Estimates from a network trained on simulations for possibly hypothetical materials.

With ML-r²SCAN, we obtain for BaO6W2 (space group Pnma) an estimated band gap E_g of 0.0 eV.